Surrogate-model predictions

ML-r2SCAN+rVV10 run on film of Hf3Ge2(110) (P4/mbm) on InP(110) (F-43m) (remark: this method failed a lab check: work of separation) finished: separation work = 2.5 J m-2
ML-r2SCAN+rVV10 run on Cmc21 MoP2(010) on Pnma BaBr2(101) (remark: this method failed a lab check: work of separation) finished: separation work = 0.4 J m-2
ML-r2SCAN+rVV10 run on film of Mo3B2(110) (P4/mbm) on Dy2O3(110) (Ia-3) (remark: this method failed a lab check: work of separation) finished: separation work = 2.3 J m-2
ML-r2SCAN+rVV10 run on film of SrCaGe(100) (Pnma) on AlSb(111)B (F-43m) finished: separation work = 1.4 J m-2
ML-r2SCAN+rVV10 run on film of PtTe(0001) (R-3m) on AuSn(0001) (P63/mmc) finished: separation work = 1.1 J m-2
ML-r2SCAN+rVV10 run on Pm-3m NbIr3(100) on I-42m Cu2HgGeS4(110) (remark: this method failed a lab check: work of separation) finished: separation work = 2.9 J m-2
ML-r2SCAN+rVV10 run on film of V3S(110) (I-42m) on Pd16S7(110) (I-43m) finished: separation work = 3.1 J m-2
ML-r2SCAN+rVV10 run on film of TiN(100) (Fm-3m) on Ni3Ge(110) (Pm-3m) finished: separation work = 2.8 J m-2
ML-r2SCAN+rVV10 run on film of CrB(021) (Cmcm) on NbGa3(101) (I4/mmm) finished: separation work = 4.4 J m-2
ML-r2SCAN+rVV10 run on Ni(111)–GeO2(110) (rutile structure) interface (remark: this method failed a lab check: a work of adhesion's change between two substrates) finished: ideal work of separation (W_sep) = 1.5 J m-2
ML-r2SCAN+rVV10 run on I-4 Cu2ZnGeTe4(100) on F-43m InP(100) finished: separation work = 1.8 J m-2
ML-r2SCAN+rVV10 run on In(101)–MoO2(100) (tugarinovite structure) interface (remark: this method has passed no lab check, and failed one on pairs that react) finished: ideal work of separation (W_sep) = 0.8 J m-2
ML-r2SCAN+rVV10 run on Pm-3m BaSnO3(100) on Fd-3m Co3O4(100) finished: separation work = 2.2 J m-2
ML-r2SCAN+rVV10 run on P3121 IrGe4(0001) on Pm-3n Cr3Si(100) finished: separation work = 3.9 J m-2
ML-r2SCAN+rVV10 run on Fm-3m Pt(110) on Pm-3m BaSnO3(110) (remark: this method failed a lab check: work of separation) finished: separation work = 1.9 J m-2
ML-r2SCAN+rVV10 run on film of YGe3(010) (Cmcm) on NdS2(010) (P21/c) (remark: this method failed a lab check: work of separation) finished: separation work = 2 J m-2